Estimates from a network trained on simulations

Within ML-r²SCAN, the (10-11) surface of hexagonal LaBGa (space group P-6m2) is found to have a surface formation energy of 1.06 J m⁻².